Neural-network predictions for real and hypothetical materials (not calculations).

interface of CdS0.0625Se0.625Te0.3125 with InAlAs (In fraction 0.8125) (substrate: InAs(001)) by ML-HSE06 with spin–orbit coupling (remark: this method failed a lab check) -> valence band offset E_v(first layer) − E_v(second layer) -0.33 eV
HgCuF6 [R-3m, No. 166] by ML-r²SCAN -> ΔE_f -1.38 eV/atom
Ba6CaIn2GeAs8 [C2/m, No. 12] by ML-HSE -> high-frequency dielectric constant 8.9
monolayer ZrS3 on Mo(110) by ML-r2SCAN+rVV10 -> unrelaxed work of separation W_sep 4.97 J m⁻²
HgIn4P4S [Cm, No. 8] by ML-r2SCAN+rVV10 -> predicted band gap 0.77 eV
Zn4Te3S [Pmm2, No. 25], temperature: 300 by ML-r2SCAN+rVV10 -> isotopically pure average lattice thermal conductivity at 300 K (r2SCAN, BTE) 10.9 W/mK
GaN–a-N0.9Er0.1O1.5 interface by ML-r2SCAN with hybrid band edges (remark: a learned potential made the glass; this method failed a lab check; 4f levels left out) -> electron tunneling barrier 2.53 eV
Sr3P3O10Cl [P212121, No. 19] by ML-r²SCAN -> ΔE_f -2.99 eV/atom
Pt(111)/1L-SnSe by ML-r2SCAN+rVV10 -> unrelaxed work of separation W_sep 1.91 J m⁻²
Na2Ba4Ge4O12Te [I-42m] by ML-r²SCAN -> elastic shear modulus 27.1 GPa
LaPt2SbAs [P4/nmm, No. 129] by ML-r²SCAN -> predicted band gap 0.00 eV
F-43m SiC(110)/Pnma Ca2GeO4(100) heterostructure by ML-r2SCAN+rVV10 with HSE06 band edges -> valence band offset E_v(film) − E_v(substrate) 2.37 eV